# Values estimated by a neural network for known or invented materials (not calculations)

With ML-r²SCAN, we obtain for the (110) surface of Bi2O2S in Pnnm (from the bulk band edges) an ionization energy of 4.7 eV.
With ML-r²SCAN, we obtain for Li9MgTa2Al2 in #5 a room-temperature resistivity of 39 μΩ·cm.
With ML-r²SCAN, we obtain for a (102)-oriented surface of Ca20Ge9Ti3O44 in #1 a surface energy γ of 1.1 J/m2.
Calculations on In0.375Ga0.625As/Al0.5Ga0.5As0.25Sb0.75 on GaAs(001) with ML-HSE06+SOC (remark: this method failed a lab check) yield a VBO (In0.375Ga0.625As − Al0.5Ga0.5As0.25Sb0.75) of -0.6 eV.
With ML-r2SCAN+rVV10, we obtain for glassy silicon-carbon-nitrogen-hydrogen (43 at.% Si, 15 at.% C, 4 at.% N and 38 at.% H, mass density 1.908 g cm⁻³) (remark: a learned potential made the glass) a Young's modulus E of 67 GPa.
Calculations on CaMn2Ge4O12 in #5 with ML-r2SCAN+U yield an incompressibility of 110 GPa.
With ML-r2SCAN with hybrid band edges, we obtain for amorphous Al0.8Sc0.2O1.5 on Ge (remark: a learned potential made the glass; this method failed a lab check) a CBO (Al0.8Sc0.2O1.5 − Ge) of 2.9 eV.
With ML-r2SCAN+rVV10, we obtain for glassy Se0.65K0.18Si0.17 (remark: a learned potential made the glass) a Young's modulus E of 14 GPa.
With ML-r2SCAN+U, we obtain for Ag2MoO4 in #227 a shear elastic modulus of 11 GPa.
Calculations on glassy Ti0.51Si0.39Ta0.1O2.05 with ML-r2SCAN with HSE06's shift (remark: a learned potential made the glass; this method failed a lab check) yield an estimated optical band gap (Tauc) of 4.4 eV.
With ML-r2SCAN+rVV10, we obtain for glassy Si0.69B0.22Al0.09O1.85 (remark: a learned potential made the glass) a Young's modulus E of 57 GPa.
Calculations on the O-terminated diamond (111)/HfNi2Ga interface with ML-r2SCAN with HSE06 band edges (remark: this method failed a lab check) yield an n-SBH of 3.8 eV.